# Approximate values from a learned model for possibly hypothetical materials

| Compound | Symmetry | System | Theory | Remark | Result |
|---|---|---|---|---|---|
| Tl2Mn3Cr(AsO4)6 | P1 | - | ML-r²SCAN+U | - | effective mass (holes) 10.4 m0 |
| As2S3(010)/MgTe2(110) interface | - | - | ML-r²SCAN+rVV10 with HSE06 band edges | - | VBO (film relative to the substrate) -1.02 eV |
| amorphous In0.26La0.11Se0.63 | - | - | ML-r²SCAN+rVV10 | a learned potential made the glass | material density 5.54 g/cm³ |
| boron arsenide | F-43m | copper substitutional on boron | ML-HSE | further charges may be stable | charge-state transition level (0/-) referenced to the VBM 0.53 eV |
| TiN(001) in contact with B-terminated VB2(0001) (aluminium diboride structure) | - | - | ML-r²SCAN+rVV10 | this method failed a lab check | work of separation W_sep 2.42 J/m^2 |
| (10-10) LaMg3N3 surface | P63/mmc | - | ML-r²SCAN | - | E_surf 1.11 J/m^2 |
| largely disordered Lu–HfSiO4 interface, with 2 interfacial O atoms per nm² | - | - | ML-r²SCAN | a learned potential made the glass | unrelaxed W_sep 4.01 J/m^2 |
| Sr2AuAl7 | P-4m2 | - | ML-r²SCAN | - | G-modulus 35.7 GPa |
| amorphous In0.86Zn0.07Mg0.07O1.43 | - | - | ML-r²SCAN | a learned potential made the glass | low-frequency dielectric constant 15.5 |
| La4ZrGeO10 | P4/mbm | at 300 K | ML-r²SCAN | - | isotope-pure lattice thermal conductivity (LTC) 2.53 W/m-K |
| americium(II) iodide | P21/c | - | ML-r²SCAN+rVV10 | without LO-TO splitting | ω_max(Γ) 114 cm^-1 |
| Sc2V4O9 | P2/c | (010) surface, from the bulk band edges | ML-HSE | - | ionisation energy 5.77 eV |